Rough figures, taken from calculations and perturbed at random

| crystal | system | theory | binding energy of the complex for In_Hf^- + H_i^- -> (In_Hf–H_i)^2- (> 0 is attractive) [eV] |
|---|---|---|---|
| baddeleyite-type HfO2 | H interstitial adjacent to an In substitutional on Hf (H_i–In_Hf) | approximate HSE06 | -0.47 |